Machine-learning estimates, not calculations

Q: What does surrogate r²SCAN+rVV10 give for the TeO3(0001)/AlF3(10-11) interface?
A: The work of separation is 1.27 J/m².

Q: What does surrogate r²SCAN+rVV10 give for the CuPN2(101)/MgF2(100) interface?
A: The work of separation is 0.87 J/m².

Task: estimate the surrogate r²SCAN+rVV10 result for the Ni3P(110)/ZnGeO3(0001) interface (remark: this method failed a lab check: work of separation).
Answer: work of separation 0.94 J/m²

Q: What does surrogate r²SCAN+rVV10 give for the ThN(100)/Y2C(0001) interface?
A: The work of separation is 1.33 J/m².

Task: estimate the surrogate r²SCAN+rVV10 result for the Nb5Si3(100)/WB(001) interface.
Answer: work of separation 4.1 J/m²

Task: estimate the surrogate r²SCAN+rVV10 result for Sb(0001) bonded to PbF2(111) (remark: this method failed a lab check: a work of adhesion's change between two substrates).
Answer: work of separation 0.31 J/m²

Q: What does surrogate r²SCAN+rVV10 give for the CeO2(111)/Al4C3(0001) interface?
A: The work of separation is 1.07 J/m².

Task: estimate the surrogate r²SCAN+rVV10 result for Im-3m Na(110) on R-3m Sb2Te3(0001) (remark: this method failed a lab check: work of separation).
Answer: work of separation 0.83 J/m²

Q: What does surrogate r²SCAN+rVV10 give for the Ag(110)/BiInO3(100) interface (remark: this method failed a lab check: work of separation)?
A: The work of separation is 1 J/m².

Task: estimate the surrogate r²SCAN+rVV10 result for the TbMg(110)/Rh(100) interface.
Answer: work of separation 4.56 J/m²

Task: estimate the surrogate r²SCAN+rVV10 result for Ag(001) bonded to MoSi2(110) (remark: this method has passed no lab check, and failed one on pairs that react).
Answer: work of separation 2.23 J/m²

Q: What does surrogate r²SCAN+rVV10 give for Pnma LaRhO3(001) on Fd-3m MgAl2O4(110)?
A: The work of separation is 2.91 J/m².